# Values estimated by a neural network for materials that may not exist

ML-r²SCAN predicts that the manganese gallium protactinium oxide Mn2GaPaO6 (I-4m2) has a hole mass of 3.7 m_e.
ML-r²SCAN gives the radium gadolinium tantalum oxide Ra2GdTaO6 (P-1) a hole mass of 2.97 m_e.
ML-r²SCAN gives Sr(OH)2 (P21/c) a hole mass of 5.1 m_e.
ML-r2SCAN+U gives the silver zinc cobalt fluoride AgZnCoF6 (Cc) a hole mass of 8.0 m_e.
ML-r²SCAN predicts that Ba3SrCa2Mo2O12 (P-4m2) has a hole mass of 3.06 m_e.
ML-r²SCAN gives the manganese silver oxide Mn3AgO6 (P-1) a hole mass of 2.71 m_e.
ML-r2SCAN+U predicts that YIn(BO3)2 (R-3) has a hole mass of 2.39 m_e.
ML-r2SCAN+rVV10 predicts that C15H15AsPd4 (P-1) has a hole mass of 4.4 m_e.
ML-r2SCAN+U predicts that the lithium gallium oxide Li5GaO4 (Pbca) has a hole mass of 6.8 m_e.
ML-r²SCAN predicts that Li9ScGa2Rh6O18 (C2/c) has a hole mass of 6.3 m_e.
ML-r²SCAN predicts that CaScSiO4F (P212121) has a hole mass of 5.4 m_e.
ML-r²SCAN gives the cesium rubidium zinc telluride Cs4Rb2Zn2Te5 (C2/m) a hole mass of 3.03 m_e.